Learned estimates of DFT results for known or invented materials (not first-principles results).

crystal	symmetry	case	functional	remark	result
L12 CuAu₃(110)/orthorhombic SrSnO₃(010) stack	-	-	ML-r²SCAN+rVV10 with HSE06 band edges	this method failed a lab check	electron barrier 0.98 eV
(101)-oriented Ag₂Mn₂Ti₃ surface	#139	-	ML-BEEF-vdW, on RPBE's structures	-	adsorption energy of Cl by BEEF-vdW -2.43 eV
Ba₂S₆TiZr	#8	for T = 300 K	ML-r²SCAN+rVV10	-	isotopically pure lattice thermal conductivity 1.39 W/(m K)
junction between In₀.₁₂₅Al₀.₅Ga₀.₃₇₅As and ZnS₁₋ₓTeₓ (x = 0.3125), pseudomorphic on In₀.₂₅Ga₀.₇₅P(110)	-	-	ML-HSE06 + SOC	this method failed a lab check	hole barrier from the first layer into the second 0.56 eV
LaCu2Ge2	I4/mmm	(102) surface	ML-r²SCAN	-	surface energy 1.18 J/m2
(010)-oriented AsBa₆OP₂ surface	#14	-	ML-r²SCAN	-	surface energy 0.42 J/m2
a-Ta-Zn-Si-O (cation ratio Ta:Zn:Si = 45:28:27)	-	-	ML-r²SCAN+rVV10	a learned potential made the glass	density 5.83 g/cm³
amorphous germanium-antimony-selenium (7 at.% Ge, 18 at.% Sb and 75 at.% Se)	-	-	ML-r²SCAN+rVV10	a learned potential made the glass	Young's modulus 16.2 GPa